compound	symmetry	case	method	surface formation energy [J m⁻²]
ZnSiN2	Pca21, No. 29	(110) facet	ML-DFT-r2SCAN	2.21
Zr4TaW2Tc3C5	P4/mmm, No. 123	(102) facet	ML-DFT-r2SCAN	2.59
Sc2ZrCaReOs3	Pmm2, No. 25	(102) facet	ML-DFT-r2SCAN	1.88
MnTi2O4	I41/a, No. 88	(110) facet	ML-r2SCAN+U	1.25
Lu6PtCl10	P-1, No. 2	(01-1) facet	ML-r2SCAN+rVV10	0.29
ScInPtWO6	P1	(001) surface	ML-DFT-r2SCAN	0.89
Ti5NbIn6	Immm	(100) surface	ML-DFT-r2SCAN	1.36
SnTi2O6	P1, No. 1	(01-1) facet	ML-DFT-r2SCAN	1.20
YZr2Sn	Fm-3m	(111) surface	ML-DFT-r2SCAN	1.21
Y4Te2S3	C2/m, No. 12	(101) facet	ML-DFT-r2SCAN	0.48
NbTcN	P4/nmm, No. 129	(102) facet	ML-r2SCAN+rVV10	2.78
Co6ZnGe	P3m1	(10-10) surface	ML-DFT-r2SCAN	1.76